Estimates for ideal, clean interfaces

When Fm-3m Au(110) on P63/mcm Hf5Al3N(10-11) is calculated with ML-r2SCAN+rVV10, the ideal work of separation (W_sep) is 3.94 J m-2.

We ran ML-r2SCAN+rVV10 on orthorhombic V3B4(110) on a bcc Nb(100) substrate and found that its ideal work of separation (W_sep) is 4.62 J m-2.

When I4/mcm Ir3Si(001) on F-43m BN(100) is calculated with ML-r2SCAN+rVV10 (remark: this method failed a lab check: work of separation), the ideal work of separation (W_sep) is 4.12 J m-2.

We ran ML-r2SCAN+rVV10 on hexagonal Mg(0001) on a hexagonal PbI2(0001) substrate (remark: this method failed a lab check: work of separation) and found that its ideal work of separation (W_sep) is 0.17 J m-2.

We ran ML-r2SCAN+rVV10 on orthorhombic VB(010) on a cubic MgPd(110) substrate and found that its ideal work of separation (W_sep) is 3.02 J m-2.

We ran ML-r2SCAN+rVV10 on hexagonal BaAg5(10-10) on a tetragonal MgSiAs2(001) substrate (remark: this method failed a lab check: work of separation) and found that its ideal work of separation (W_sep) is 1.49 J m-2.

When Pm-3m LaPb3(111) on P63/mmc Ti2GaC(0001) is calculated with ML-r2SCAN+rVV10, the ideal work of separation (W_sep) is 2.84 J m-2.

When fcc Pd(100) on a cubic ZrN(100) substrate is calculated with ML-r2SCAN+rVV10, the ideal work of separation (W_sep) is 3.38 J m-2.

We ran ML-r2SCAN+rVV10 on cubic YH2(111) on a tetragonal Zr2Ni(110) substrate and found that its ideal work of separation (W_sep) is 2.04 J m-2.

We ran ML-r2SCAN+rVV10 on Fddd TiSi2(111) on Cmcm HfGe2(010) and found that its ideal work of separation (W_sep) is 2.55 J m-2.

When B2 ErMg(111) on a CsCl-type ThTe(111) substrate is calculated with ML-r2SCAN+rVV10, the ideal work of separation (W_sep) is 2.45 J m-2.

When cubic CoSi2(110) on a cubic CdSe(110) substrate is calculated with ML-r2SCAN+rVV10 (remark: this method failed a lab check: work of separation), the ideal work of separation (W_sep) is 1.02 J m-2.

When cubic YbHg(100) on a cubic Nb3Sn(100) substrate is calculated with ML-r2SCAN+rVV10, the ideal work of separation (W_sep) is 2.64 J m-2.

When fcc Pd(111) on a cubic RhSi(100) substrate is calculated with ML-r2SCAN+rVV10, the ideal work of separation (W_sep) is 3.73 J m-2.

When tetragonal Nb5Ge3(110) on a cubic V3Ge(100) substrate is calculated with ML-r2SCAN+rVV10, the ideal work of separation (W_sep) is 4.05 J m-2.

When cubic V3Si(111) on an orthorhombic InVO4(010) substrate is calculated with ML-r2SCAN+rVV10 (remark: this method failed a lab check: work of separation), the ideal work of separation (W_sep) is 2.68 J m-2.

When Pm-3n W(110) on Pm-3m SrMg(110) is calculated with ML-r2SCAN+rVV10, the ideal work of separation (W_sep) is 2.46 J m-2.

When cubic Yb(111) on a trigonal MgBe2N2(0001) substrate is calculated with ML-r2SCAN+rVV10 (remark: this method failed a lab check: work of separation), the ideal work of separation (W_sep) is 0.64 J m-2.

We ran ML-r2SCAN+rVV10 on I4/mcm Hf2Si(211) on R-3m UO2F2(0001) (remark: this method failed a lab check: work of separation) and found that its ideal work of separation (W_sep) is 1.87 J m-2.

We ran ML-r2SCAN+rVV10 on cubic PrB6(111) on a TaN(10-10) (P-62m) substrate and found that its ideal work of separation (W_sep) is 3.33 J m-2.

When hexagonal Hf(10-11) on an antifluorite Rh2P(100) substrate is calculated with ML-r2SCAN+rVV10, the ideal work of separation (W_sep) is 5.65 J m-2.

When fcc Al(111) on a cubic TiC(100) substrate is calculated with ML-r2SCAN+rVV10, the ideal work of separation (W_sep) is 2.09 J m-2.

When trigonal La2O2S(0001) on an orthorhombic BaH2(001) substrate is calculated with ML-r2SCAN+rVV10, the ideal work of separation (W_sep) is 0.82 J m-2.

When cubic PbTe(111) on a cubic ZnS(111)A substrate is calculated with ML-r2SCAN+rVV10, the ideal work of separation (W_sep) is 0.45 J m-2.

When tetragonal Zr5Te4(110) on a cubic ZnS(100) substrate is calculated with ML-r2SCAN+rVV10 (remark: this method failed a lab check: work of separation), the ideal work of separation (W_sep) is 0.83 J m-2.

When rhombohedral Y2C(10-14) on a bcc Ta(110) substrate is calculated with ML-r2SCAN+rVV10, the ideal work of separation (W_sep) is 2.69 J m-2.

We ran ML-r2SCAN+rVV10 on P4/mbm Mo3B2(100) on Fm-3m Co2FeAl(110) and found that its ideal work of separation (W_sep) is 4.46 J m-2.

When α-MoB(001) on an orthorhombic K2PtS2(001) substrate is calculated with ML-r2SCAN+rVV10 (remark: this method failed a lab check: work of separation), the ideal work of separation (W_sep) is 0.5 J m-2.

We ran ML-r2SCAN+rVV10 on cubic GaN(111)A on a tetragonal ZrO2(101) substrate and found that its ideal work of separation (W_sep) is 2.38 J m-2.

We ran ML-r2SCAN+rVV10 on cubic LaRh2(100) on an orthorhombic TiSi(001) substrate and found that its ideal work of separation (W_sep) is 3.41 J m-2.

We ran ML-r2SCAN+rVV10 on cubic TiN(100) on a kesterite Cu2ZnGeTe4(001) substrate (remark: this method failed a lab check: work of separation) and found that its ideal work of separation (W_sep) is 1.3 J m-2.

When Fm-3m CaS(100) on I4/mmm Ca4Sb2O(001) is calculated with ML-r2SCAN+rVV10, the ideal work of separation (W_sep) is 0.44 J m-2.